Estimates, from a fitted model

# ML-estimated workfunction [electron volts]; ML-estimated volume per atom [Å³ per atom]
BaFe1.7Co0.3As2 (I4/mmm, No. 139): 3.09, 20.6
Zr0.92V0.08Ge0.91: 3.96, 18.40
TiFeS3: 5.23, 17.42
La4C3 (I-43d, No. 220): 2.58, 23.1
CrS4Sb: 4.79, 20.5
CuCdO2: 5.47, 11.74
SrCaIn2Si2N6: 4.26, 13.55
Er0.2La0.8: 3.21, 35.6
F: 6.54, 15.15
Sc2Se3: 4.67, 23.9
Au6Y5: 3.36, 22.7
Al2BaCs2Te5: 3.79, 40.1
Ir2Er2S7 (Fd-3m, No. 227): 4.71, 18.66
Al17Y2 (R-3m, No. 166): 4.01, 18.15
CoTa3CaSi3B: 3.77, 15.04
CuBiBa2Se6: 4.78, 28.1
ScAsS4: 5.34, 23.0
NiIn2Se4: 4.72, 24.7
Ru0.8Ni0.2: 5.12, 13.12
SrAg2.9Ge1.1: 3.59, 21.5
Cs3P: 1.65, 43.2
Ti4HSn3: 4.13, 17.06
Sb2Te4Zn: 4.97, 30.9
Sc2N: 2.96, 15.72